Estimates, from a fitted model

For each compound: ML-estimated fundamental band gap [eV]; ML-estimated bulk modulus [GPa]; ML-estimated ΔH_f [eV/at.]; ML-estimated modulus of elasticity [GPa]
C0.95Al0.05 = 2.24 170 0.05 300
Fm-3m Cs2Se = 3.14 14 -1.3 14
CeNa2Sb2Se7 = 1.11 28 -0.9 32
Sb5BrO7 = 2.87 30 -1.4 47
Tb0.9Dy0.1MnAsO = 0.88 76 -2.1 100
NaCo3Ge2O8 = 2.69 100 -1.7 110
AlCrBi2W3O15 = 2.57 90 -2.1 130
Ag1.001Ga4.1667La0.2193S8.613 = 2.79 45 -0.9 57
Ce4InAsS9 = 1.98 57 -1.8 69
SiS0.2O1.8 = 6.97 43 -2.9 80
In0.85Al0.15As = 0.71 62 -0.34 74
Zr1.86CuS0.02Se3.98 = 0.73 78 -1.3 67
P-3m1 Rb3La1.77Sb0.23Br9 = 3.92 14 -2.1 19
Ama2 SrSnHgSe4 = 2.09 33 -0.9 41
Na3YAl2O6 = 5.70 90 -3.0 110
Gd3NbO7 = 3.96 130 -3.6 180